Surrogate-model predictions (not first-principles results):

When the (10-10) surface plane of rhodium fluoride (RhF3) (R-3c) (from the bulk band edges) is calculated with ML-r²SCAN, the E_vac − E_VBM is 7.8 eV. When a CdO(100) (Fm-3m)/CuAlTe2(103) (I-42d) heterostructure is calculated with ML-r2SCAN+rVV10 with HSE06 band edges, the valence band lineup (CdO measured from CuAlTe2) is -1.4 eV. We ran ML-r2SCAN+rVV10 on HgCdS2 (P3m1) (remark: without LO-TO splitting) and found that its maximum zone-center phonon frequency (no LO-TO splitting) is 285 cm⁻¹. When the InAlAs2/B2Sr2O5 interface is calculated with ML-r2SCAN with hybrid band edges (remark: a learned potential made the glass; this method failed a lab check), the ΔEc (B2Sr2O5 relative to InAlAs2) is 2.0 eV.